These calculated values have been blurred a little, so none is exact.

The predicted valence band offset (first layer relative to the second layer) for Al0.6875Ga0.3125As/In0.125Al0.875P on GaAs(001), using approximate HSE06+SOC, is about 0.62 eV.
The approximate HSE06+SOC functional places the valence band offset (first layer relative to the second layer) for the GaAs/In0.375Ga0.625As0.4375P0.5625 heterojunction, strained to GaAs (001) at 0.43 eV.
Going by approximate HSE06+SOC, the valence band offset (first layer relative to the second layer) for the In0.3125Al0.5625Ga0.125N/Al0.8125In0.1875N heterojunction, strained to GaN (0001) (remark: this method failed a lab check: barrier for holes) should be about 0.0 eV.
In approximate HSE06+SOC, the valence band offset (first layer relative to the second layer) associated with the In0.6875Ga0.3125As0.5Sb0.5/Al0.8125In0.1875Sb heterojunction, strained to In0.1875Al0.8125Sb (001) is 0.1 eV.
For a system consisting of the AlP/GaP0.6875As0.3125 heterojunction, strained to AlP (001), the approximate HSE06+SOC valence band offset (first layer relative to the second layer) is -0.9 eV.
Approximate dielectric-dependent hybrid+SOC | the β-AlGa0.5In0.5O3/β-AlGaO3 heterojunction, strained to β-Ga2O3 (001) (remark: this method failed a lab check: barrier for holes) | valence band offset (first layer relative to the second layer) | about 0.21 eV
Property: valence band offset (first layer relative to the second layer); system: the Ge0.75Si0.25/Ge0.90625Si0.09375 heterojunction, strained to Si0.0625Ge0.9375 (001); approximate HSE06+SOC value: about -0.24 eV.
Our approximate dielectric-dependent hybrid+SOC estimate of the valence band offset (first layer relative to the second layer) for the Ba0.5Pb0.5Hf0.75Ge0.25O3/CaSn0.25Hf0.75O3 heterojunction, strained to KTa0.75Nb0.25O3 (001) is about 0.80 eV.
Approximate HSE06+SOC puts the valence band offset (first layer relative to the second layer) for InAs0.125P0.4375Sb0.4375/InP0.625Sb0.375 on GaSb(001) at 0.16 eV.
When the InP/In0.6875Ga0.3125As0.3125P0.6875 heterojunction, strained to InP (001) is treated with approximate HSE06+SOC, the valence band offset (first layer relative to the second layer) is -0.07 eV.
The approximate HSE06+SOC number for the valence band offset (first layer relative to the second layer) of the Ga0.625Al0.375As/Ge0.96875Si0.03125 heterojunction, strained to Ge (110) is -0.87 eV.
For the Hg0.3125Zn0.1875Cd0.5Te/CdTe0.9375S0.0625 heterojunction, strained to Cd0.3125Mg0.6875Te (110), the approximate HSE06+SOC valence band offset (first layer relative to the second layer) is 0.43 eV.
